crystal, symmetry, case, theory, remark, result
"Fe–Ni–Lu metallic glass (58 at.% Fe, 30 at.% Ni and 12 at.% Lu)", -, -, ML-r2SCAN, a learned potential made the glass, density 8.94 g cm⁻³
Mo(110) on top of TiSi2(001) (C54 structure), -, -, ML-r2SCAN+rVV10, this method failed a lab check, interfacial cleavage energy 4.62 J/m^2
Sc5Co4Rh, P4/mmm, -, ML-r2SCAN, -, formation energy -0.45 eV atom⁻¹
Ge0.9Mg0.1Se1.9/InGaP2 heterojunction, -, -, ML-r2SCAN with hybrid band edges, a learned potential made the glass; this method failed a lab check, conduction-edge offset (insulator relative to the semiconductor) 0.90 eV
amorphous Ag39S24Se37, -, -, ML-r2SCAN, a learned potential made the glass, static dielectric constant 19.5
CaHfTi2O7, P-1, (001) surface, an ML model of the study of adsorption in HSE06+D4 (starting from r2SCAN's structures), -, H adsorption energy (HSE06+D4) 0.45 eV
orthorhombic I4 Mg1 Zn1, Pnma, -, ML-HSE06, -, predicted energy band gap 4.01 eV
AgGaSe2(101)/K2Se(111), -, -, ML-r2SCAN+rVV10, this method failed a lab check, work of separation (WoS) 0.41 J/m^2